formula, symmetry, case, method, remark, ΔEf(q = 0) with the Fermi energy at the VBM [eV]
copper germanium sulphide, Cc, "gallium atom occupying a germanium lattice site (GaGe), in the growth limit that most favours this defect", ML-r2SCAN with HSE06 band edges, further charges may be stable, 0.8
kesterite Ag₂Se₄SiZn, -, "silicon-on-zinc antisite (SiZn), in the growth limit that most favours this defect", ML-r2SCAN with HSE06 band edges, further charges may be stable, 1.9